Machine-learning estimates for materials that may not exist:

Calculations on Dy4V25Ga10Rh5 (P21/m) with ML-DFT-r2SCAN yield a longitudinal acoustic velocity of 5.44 km s⁻¹.

Calculations on Mn3W2Sb3O14 (C2/m) with ML-r2SCAN+U yield a longitudinal acoustic velocity of 4.99 km s⁻¹.

Calculations on tetragonal strontium tetrachloroaluminate (I4_1/acd) with ML-r2SCAN+rVV10 yield a longitudinal acoustic velocity of 3.29 km s⁻¹.

Calculations on Mg2Pt9Zn (P4/mmm) with ML-DFT-r2SCAN yield a longitudinal acoustic velocity of 4.34 km s⁻¹.

Calculations on rhombohedral Sr2Mg4PdCu (R-3m) with ML-DFT-r2SCAN yield a longitudinal acoustic velocity of 3.99 km s⁻¹.

With ML-DFT-r2SCAN, we obtain for Ag4TeO5 (C2/c) a longitudinal acoustic velocity of 3.69 km s⁻¹.

With ML-DFT-r2SCAN, we obtain for Cu3Sn2Au3 (P-4m2) a longitudinal acoustic velocity of 3.37 km s⁻¹.

Calculations on Ba5Ca5As6O2 (P-1) with ML-r2SCAN+rVV10 yield a longitudinal acoustic velocity of 4.22 km s⁻¹.

With ML-DFT-r2SCAN, we obtain for tetragonal Ca2PuGa4Co12 (P-4) a longitudinal acoustic velocity of 4.59 km s⁻¹.

With ML-DFT-r2SCAN, we obtain for Mn2Ni5Al (I4/mmm) a longitudinal acoustic velocity of 6.10 km s⁻¹.

With ML-DFT-r2SCAN, we obtain for tetragonal Rh4Pt5Ga (P4/mmm) a longitudinal acoustic velocity of 4.75 km s⁻¹.

With ML-DFT-r2SCAN, we obtain for cubic Ni3CoPd (P2_13) a longitudinal acoustic velocity of 5.62 km s⁻¹.

With ML-DFT-r2SCAN, we obtain for Ba2Cu2AsSb (P-6m2) a longitudinal acoustic velocity of 4.02 km s⁻¹.

Calculations on triclinic AlS2 (P-1) with ML-r2SCAN+rVV10 yield a longitudinal acoustic velocity of 4.68 km s⁻¹.

Calculations on orthorhombic La3Sc4In4 (Immm) with ML-DFT-r2SCAN yield a longitudinal acoustic velocity of 4.00 km s⁻¹.

Calculations on orthorhombic Y4Pt3Cu (Pmm2) with ML-DFT-r2SCAN yield a longitudinal acoustic velocity of 3.86 km s⁻¹.

Calculations on monoclinic Y4AgO7 (C2/m) with ML-DFT-r2SCAN yield a longitudinal acoustic velocity of 6.14 km s⁻¹.

With ML-DFT-r2SCAN, we obtain for hexagonal Nb2RhV3 (P6_3/mmc) a longitudinal acoustic velocity of 6.26 km s⁻¹.

With ML-DFT-r2SCAN, we obtain for monoclinic Ca8(OH)14Te·H2O (Cm) a longitudinal acoustic velocity of 5.40 km s⁻¹.

Calculations on pyrite platinum dinitride with ML-DFT-r2SCAN yield a longitudinal acoustic velocity of 6.97 km s⁻¹.

With ML-r2SCAN+U, we obtain for triclinic BaZnCd(PO4)2 (P-1) a longitudinal acoustic velocity of 4.90 km s⁻¹.

Calculations on tetragonal LaPd7Bi2 (I4/mmm) with ML-DFT-r2SCAN yield a longitudinal acoustic velocity of 3.70 km s⁻¹.

Calculations on monoclinic BaY2Zn6P4S20 (Cc) with ML-DFT-r2SCAN yield a longitudinal acoustic velocity of 4.45 km s⁻¹.

With ML-DFT-r2SCAN, we obtain for orthorhombic Mg5Zn (Pmma) a longitudinal acoustic velocity of 5.33 km s⁻¹.

Calculations on tetragonal Ca6Cd4AgPd (P4/mmm) with ML-DFT-r2SCAN yield a longitudinal acoustic velocity of 3.63 km s⁻¹.

With ML-r2SCAN+U, we obtain for orthorhombic BaGe(AsO4)(OH) (P2_12_12_1) a longitudinal acoustic velocity of 4.52 km s⁻¹.

With ML-DFT-r2SCAN, we obtain for Y3Sc3Pa2Al6Ag3 (P-42m) a longitudinal acoustic velocity of 4.88 km s⁻¹.

With ML-DFT-r2SCAN, we obtain for rhombohedral Ti3Nb3Al4FePt2 (R-3m) a longitudinal acoustic velocity of 5.85 km s⁻¹.

Calculations on rhombohedral CsMo6S8 (R-3) with ML-DFT-r2SCAN yield a longitudinal acoustic velocity of 3.96 km s⁻¹.

Calculations on tetragonal hafnium silicon telluride (P4/nmm) with ML-r2SCAN+rVV10 yield a longitudinal acoustic velocity of 3.56 km s⁻¹.

With ML-r2SCAN+rVV10, we obtain for trigonal TlCr5Ir2Se12 (P3) a longitudinal acoustic velocity of 3.31 km s⁻¹.

With ML-DFT-r2SCAN, we obtain for monoclinic Y4Th2O (P2_1/m) a longitudinal acoustic velocity of 3.76 km s⁻¹.